Estimated by a model fitted to DFT

estimated r2SCAN+rVV10 gives Fm-3m La(110)/P4/mbm RbAlF$_{4}$(100) (remark: this method failed a lab check: work of separation) a W$_{sep}$ of 0.66 J/m².
estimated r2SCAN+rVV10 gives Li(110) on top of C(111) (diamond structure) (remark: this method failed its lab check) a W$_{sep}$ of 1.45 J/m².
estimated r2SCAN+rVV10 gives P-3m1 MgBe$_{2}$N$_{2}$(0001)/Fd-3m Ge(110) a W$_{sep}$ of 0.55 J/m².
estimated r2SCAN+rVV10 predicts that P4/mmm CuAu(101)/Pnma Ca$_{2}$Si(100) (remark: this method failed a lab check: work of separation) has a W$_{sep}$ of 1.7 J/m².
estimated r2SCAN+rVV10 predicts that Pm-3m ZrRu(111) on F-43m BeTe(111)B (remark: this method failed a lab check: work of separation) has a W$_{sep}$ of 2.75 J/m².
estimated r2SCAN+rVV10 predicts that P6/mmm TiB2(10-12) on I-42d CdSnAs2(100) (remark: this method failed a lab check: work of separation) has a W$_{sep}$ of 2.09 J/m².
estimated r2SCAN+rVV10 gives Fm-3m Pb(100)/P4/mmm NbIr(101) a W$_{sep}$ of 2.12 J/m².
estimated r2SCAN+rVV10 gives I4/mmm WSi$_{2}$(001)/P4/nmm LaOCl(001) (remark: this method failed a lab check: work of separation) a W$_{sep}$ of 0.33 J/m².
estimated r2SCAN+rVV10 predicts that I41md TaP(101) on Fm-3m Al(111) has a W$_{sep}$ of 2.4 J/m².
estimated r2SCAN+rVV10 gives Im-3m W(110)/P4$_{2}$/mnm RuO$_{2}$(110) a W$_{sep}$ of 4.09 J/m².
estimated r2SCAN+rVV10 predicts that P6$_{3}$/mmc Ru$_{2}$B$_{3}$(10-10)/Fd-3m LaMg$_{2}$(110) has a W$_{sep}$ of 3.12 J/m².
estimated r2SCAN+rVV10 predicts that P4/mmm CoPt(001)/Pmmn Cu$_{3}$Sn(100) has a W$_{sep}$ of 3.46 J/m².
estimated r2SCAN+rVV10 predicts that Fm-3m Co$_{2}$MnSi(110)/P6$_{3}$/mmc InGaO$_{3}$(11-20) (remark: this method failed a lab check: work of separation) has a W$_{sep}$ of 1.8 J/m².
estimated r2SCAN+rVV10 gives Fd-3m SrPd$_{2}$(100)/Fm-3m Co$_{2}$MnGe(100) a W$_{sep}$ of 3.28 J/m².
estimated r2SCAN+rVV10 predicts that Pbca HfO2(010) on R-3m Bi2Te2Se(0001) has a W$_{sep}$ of 0.38 J/m².
estimated r2SCAN+rVV10 gives Pm-3m CsPbF$_{3}$(110)/I4$_{1}$/amd ScVO$_{4}$(101) a W$_{sep}$ of 0.73 J/m².